# Output of a DFT surrogate for materials that may not exist

Compound	Theory	Remark	Result
amorphous Si48B31Zn21 oxynitride with 21% N	ML-r²SCAN with HSE06's shift	a learned potential made the glass; this method failed a lab check	predicted Tauc optical gap 4.91 eV
a-Al0.11Ge0.5Se0.39	ML-r²SCAN+rVV10	a learned potential made the glass	mass density 4.68 g/cm³